| Compound | Space group | System | Theory | Result |
|---|---|---|---|---|
| Fe3GaO6 | Pna21 | - | ML-r2SCAN+U and HSE06 | largest thickness coupling k2 0.40 % |
| TiMnSc6 | P4/mmm | (112) surface | ML-r2SCAN | tensile surface stress averaged over directions 0.60 N/m |